crystal  functional  remark  electron barrier [eV]
monolayer SnO on Pd(100)  ML-r2SCAN+rVV10 with HSE06 band edges  this method failed a lab check  2.08
monolayer SnSe2 on Pb(110)  ML-r2SCAN+rVV10 with HSE06 band edges  this method failed a lab check  0.05
monolayer PbI2 on Ti(11-20)  ML-r2SCAN+rVV10 with HSE06 band edges  this method failed a lab check  1.17
Sb (0001)–monolayer h-BN interface  ML-r2SCAN+rVV10 with HSE06 band edges  this method failed a lab check  3.09
Au (110)–monolayer BiOI interface  ML-r2SCAN+rVV10 with HSE06 band edges  this method failed a lab check  -0.40
Pt3Sn (111)–monolayer GaS interface  ML-r2SCAN+rVV10 with HSE06 band edges  this method failed a lab check  1.18
monolayer HfSe2 on Ti(10-11)  ML-r2SCAN+rVV10 with HSE06 band edges  this method failed a lab check  0.30
Au (111)–monolayer PtS2 interface  ML-r2SCAN+rVV10 with HSE06 band edges  this method failed a lab check  0.85
Ti (0001)–monolayer GaS interface  ML-r2SCAN+rVV10 with HSE06 band edges  this method failed a lab check  1.72
HfSiS–monolayer ZrS2 interface  ML-r2SCAN+rVV10 with HSE06 band edges  this method failed a lab check  0.26
CoSi2 (110)–monolayer antimonene interface  ML-r2SCAN+rVV10 with HSE06 band edges  this method failed a lab check  0.84
monolayer PdSe2 on CoSi2(110)  ML-r2SCAN+rVV10 with HSE06 band edges  this method failed a lab check  1.08